# A fitted model's guesses

crystal  functional  density ρ [g/cm^3]
amorphous Ge14Si19Se67 (at.%)  an ML model of a learned potential  3.4
amorphous Si83Y17 oxide  an ML model of a learned potential  2.6
amorphous Ge20Si21Se59 (at.%)  an ML model of a learned potential  3.7
amorphous Si0.58Sr0.31Ti0.11O1.13N0.38  an ML model of a learned potential  3.3
amorphous SiO2–Al2O3–Ta2O5 (89.5 mol% SiO2, 7.7 mol% Al2O3, 2.8 mol% Ta2O5)  an ML model of a learned potential  2.5
amorphous Ge7As8Te39S46 (at.%)  an ML model of a learned potential  4.1
amorphous MgO–SiO2–Ta2O5 (61.1 mol% MgO, 33.7 mol% SiO2, 5.3 mol% Ta2O5)  an ML model of a learned potential  3.5
amorphous Ge33As15S52 (at.%)  an ML model of a learned potential  3.3
amorphous SiO2–Al2O3–Y2O3 (81 mol% SiO2, 13.1 mol% Al2O3, 6 mol% Y2O3)  an ML model of a learned potential  2.6
amorphous Y0.37Si0.36Ta0.27O1.28N0.45  an ML model of a learned potential  5.4
amorphous As16Ge13Sb46S25  an ML model of a learned potential  5.0
amorphous Ge11Si21Se68 (at.%)  an ML model of a learned potential  3.3